Estimates from a network trained on simulations for known or invented materials

When Sr3CoIrO6 (space group C2/c) is calculated with ML-HSE06, the electronic contribution to the dielectric constant is 4.38. When Pb<sub>2</sub>S<sub>4</sub>Ti (space group #55) is calculated with ML-r2SCAN, the electronic dielectric permittivity ε<sub>el</sub> (r2SCAN meta-GGA) is 11.2. We ran ML-PBE0 on calcium bromide (space group #84) and found that its electronic contribution to the dielectric constant is 3.00. We ran ML-r2SCAN and r2SCAN+rVV10 on bismuth orthoborate (space group #9) and found that its electronic contribution to the dielectric constant is 4.19. We ran ML-HSE06 on ClLaO<sub>4</sub>Te (space group #2) and found that its electronic contribution to the dielectric constant is 3.27. We ran ML-r2SCAN and HSE06 on Cl<sub>2</sub>Eu<sub>2</sub>N<sub>2</sub>Si (space group #5) and found that its electronic contribution to the dielectric constant is 4.02. When As<sub>2</sub>Cd<sub>3</sub>Ga<sub>2</sub>P<sub>2</sub>S<sub>4</sub>Si<sub>2</sub> (space group #3) is calculated with ML-r2SCAN, the electronic contribution to the dielectric constant is 7.54. We ran ML-r2SCAN+U and HSE06 on Ca3Mo2O7 (space group Cc) and found that its electronic contribution to the dielectric constant is 5.15. We ran ML-HSE06 on SrGa2TcO6 (space group C2/c) and found that its electronic contribution to the dielectric constant is 3.93. When Mg2SBr2 (space group R-3m) is calculated with ML-HSE06, on the structure from r2SCAN+rVV10, the high-frequency dielectric constant (HSE06) is 3.78. We ran ML-HSE06 on La<sub>4</sub>MgMo<sub>2</sub>O<sub>12</sub> (space group #2) and found that its electronic contribution to the dielectric constant is 4.55. We ran ML-r2SCAN on Li4Ga3Hf3O12Br (space group P-43n) and found that its electronic contribution to the dielectric constant is 3.07. When CoHfMn<sub>2</sub>O<sub>6</sub> (space group #14) is calculated with ML-HSE06, the electronic contribution to the dielectric constant is 5.47. When Ba2As2ZnW2O12 (space group R-3) is calculated with ML-HSE06, the electronic contribution to the dielectric constant is 3.79. We ran ML-r2SCAN and r2SCAN+rVV10 on magnesium thioaluminate (space group #166) and found that its electronic contribution to the dielectric constant is 4.55. We ran ML-r2SCAN on AsInN<sub>10</sub>Si<sub>3</sub>Zn<sub>5</sub> (space group #121) and found that its electronic dielectric permittivity ε<sub>el</sub> (r2SCAN meta-GGA) is 5.37. When GaLiMgS<sub>4</sub>Zn (space group #5) is calculated with ML-r2SCAN, the electronic dielectric permittivity ε<sub>el</sub> (r2SCAN meta-GGA) is 4.56. We ran ML-r2SCAN on AuBrCaO<sub>2</sub> (space group #8) and found that its electronic dielectric permittivity ε<sub>el</sub> (r2SCAN meta-GGA) is 4.52. We ran ML-HSE06 on NaCd2InSe4 (space group I-42m) and found that its electronic contribution to the dielectric constant is 5.39. We ran ML-HSE06 on BrMgS<sub>2</sub>Sb (space group #12) and found that its electronic contribution to the dielectric constant is 6.23. When KY2(CO3)3F (space group P-6m2) is calculated with ML-r2SCAN, the electronic contribution to the dielectric constant is 2.71. When CsF<sub>5</sub>GaLi (space group #15) is calculated with ML-r2SCAN and r2SCAN+rVV10, the electronic contribution to the dielectric constant is 2.10. We ran ML-HSE06 on AmBa<sub>2</sub>O<sub>6</sub>Pa (space group #166) and found that its electronic contribution to the dielectric constant is 4.00. We ran ML-HSE06 on K<sub>8</sub>MnO<sub>14</sub>SnTe<sub>2</sub> (space group #3) and found that its electronic contribution to the dielectric constant is 2.95. When PaO(CO<sub>3</sub>)(OH) (space group #194) is calculated with ML-r2SCAN, the electronic dielectric permittivity ε<sub>el</sub> (r2SCAN meta-GGA) is 3.31. When Nb<sub>2</sub>O<sub>9</sub>Ra<sub>4</sub> (space group #165) is calculated with ML-r2SCAN, the electronic contribution to the dielectric constant is 4.04. When Ba<sub>2</sub>Nb<sub>2</sub>O<sub>7</sub> (space group #12) is calculated with ML-r2SCAN, the electronic dielectric permittivity ε<sub>el</sub> (r2SCAN meta-GGA) is 3.12. When AgFeO<sub>4</sub> (space group #15) is calculated with ML-r2SCAN and HSE06, the electronic contribution to the dielectric constant is 7.53. We ran ML-r2SCAN and r2SCAN+rVV10 on NbOF3 (space group Cmcm) and found that its electronic contribution to the dielectric constant is 3.62. When Ba2SiSe2S2 (space group Immm) is calculated with ML-HSE06, the electronic contribution to the dielectric constant is 4.66. We ran ML-HSE06 on O<sub>18</sub>S<sub>3</sub>Sb<sub>2</sub>W<sub>3</sub> (space group #225) and found that its electronic contribution to the dielectric constant is 3.97. When LiO<sub>6</sub>Sc<sub>3</sub>Sr (space group #146) is calculated with ML-HSE06, the electronic contribution to the dielectric constant is 3.85.